Estimates from a network trained on simulations for possibly hypothetical materials (not first-principles results):

When Nd2B8O15 (Pbam) is calculated with ML-r2SCAN meta-GGA, the hole mass is 6.8 m_e.